These calculated values have been blurred a little, so none is exact

| Formula | Symmetry | Case | Theory | Remark | Result |
|---|---|---|---|---|---|
| bixbyite Y2O3 | - | substitutional Al on the Y sublattice next to a Zr atom occupying an Y site | approximate HSE06 | - | binding energy for Al_Y(+1) + Zr_Y(+1) → Al_Y–Zr_Y(+2) -0.14 eV |
| 4H-SiC | P63mc | C on Si's site next to Si on C's site | approximate HSE06 | - | neutral-state association energy 2.57 eV |
| InGaZnO4 | P2/m | Sn on Ga's site next to Zn on Ga's site, an ordered alloy | approximate HSE06 | - | association energy for Sn_Ga(+1) + Zn_Ga(-1) → Sn_Ga–Zn_Ga(0) 0.41 eV |
| diamond | - | 1NN complex of one Al atom in place of a host C atom with an extra C atom between lattice sites | approximate HSE06 | Al_C–C_i(+3) has rearranged away from the named sites; Al_C–C_i(+3) may not be converged | defect-pair binding energy for Al_C(+1) + C_i(+1) + h⁺ → Al_C–C_i(+3) 5.23 eV |